crystal & space group & system & theory & remark & result \\
\hline
Li₂HgVS₄ (lithium mercury vanadium sulfide) & I-42m & (001) surface & ML-r²SCAN & - & valence band maximum below the vacuum level 5.18 eV \\
niobium nitride (100)/1L h-BN contact & - & - & ML-r2SCAN+rVV10 & - & work of separation without relaxation 0.54 J/m^2 \\
LiY₃SiS₇ & P6₃ & - & ML-r²SCAN & - & high-frequency dielectric constant 6.28 \\
Fm-3m Ar(111) on Cmcm BaCu4S3(011) & - & - & ML-r2SCAN+rVV10 with HSE06 band edges & - & valence band offset (Ar relative to BaCu₄S₃) -6.31 eV \\
Ca₃ZrGe₂O₉ & P2₁/c & O monovacancy & ML-r2SCAN with HSE06 band edges & further charges may be stable & (0/1−) thermodynamic transition level above the valence band edge 5.22 eV \\
CuFe₄GaSe₈ (copper iron gallium selenide) & F-43m & - & ML-r²SCAN & - & enthalpy of formation -0.38 eV/atom \\
SrNi₄O₅ (strontium nickel oxide) & Immm & - & ML-r2SCAN+U and HSE06 & - & εs 15.1 \\
Cs₄ZnSb₂ (cesium zinc antimonide) & P6₃cm & - & ML-r2SCAN+rVV10 & without LO-TO splitting & maximum zone-center phonon frequency (no LO-TO splitting) 237 1/cm \\
Zn0.375Cd0.625Se/In0.75Ga0.25As0.8125P0.1875 on InP(001) & - & - & ML-HSE06+SOC & this method failed a lab check & conduction band offset (In₀.₇₅Ga₀.₂₅As₀.₈₁₂₅P₀.₁₈₇₅ relative to Zn₀.₃₇₅Cd₀.₆₂₅Se) -0.21 eV \\
amorphous Mg₂₀Zn₅Zr₇₅ & - & - & ML-r²SCAN & a learned potential made the glass & density 5.64 g/cm^3 \\
ZnZrO₃ (zinc zirconium oxide) & Cmm2 & - & ML-r2SCANh & - & high-frequency dielectric constant 4.21 \\
crystalline Ti3MoN4 on amorphous HfO2 with 4.5 O/nm² between them & - & - & ML-r²SCAN & a learned potential made the glass; this method failed a lab check & WF_eff 5.13 eV \\
LuHfTaN₄ (lutetium hafnium tantalum nitride) & P2₁ & - & ML-TASK & - & estimated band gap 1.19 eV \\
amorphous Ge₀.₅Sb₀.₅ & - & - & ML-r2SCAN+D3 & a learned potential made the glass & per-atom formation energy -0.02 eV/atom \\
NaMn2Tl4Br10 & I4/mcm & - & ML-r2SCAN+U+rVV10 & - & estimated band gap 0.71 eV \\
Ag₂Cr₃Hf₄Si₃O₂₄(001) slab & C2 & from the bulk band edges & ML-r²SCAN & - & valence band maximum below the vacuum level 7.20 eV \\
Er(OH)Se & P2₁/c & - & ML-r2SCAN+rVV10 & - & enthalpy of formation -2.26 eV/atom \\
silver bromide (100)/tin dioxide (100), coincidence cell 2 & - & - & ML-r2SCAN+rVV10 with HSE06 band edges & - & valence band offset (AgBr relative to SnO₂) 2.69 eV \\
CaBe₂S₃ (calcium beryllium sulfide) & Cmc2₁ & - & ML-r2SCAN+rVV10 & - & estimated band gap 3.37 eV \\
amorphous Ga₁₃Ti₇₉Zr₈ & - & - & ML-r²SCAN & a learned potential made the glass & energy of formation ΔEf -0.04 eV/atom \\
stack of two NbRuSe₄ monolayers & - & - & ML-r2SCAN+rVV10 & this method failed a lab check & interfacial work of separation 0.371 J/m^2 \\
Na₅MoO₄N & Cmcm & vacancy-mediated N self-diffusion, ion charge: 2, path: the easiest & ML-HSE06 on a learned potential's paths & - & migration energy 1.77 eV \\
ordered RbTe₀.₅S₀.₅ & Pnma & - & ML-r²SCAN & without LO-TO splitting & maximum zone-center phonon frequency (no LO-TO splitting) 325 1/cm \\
amorphous Ge₄₈In₁₇Te₃₅ & - & - & ML-r2SCAN+rVV10 & a learned potential made the glass & density 5.68 g/cm^3 \\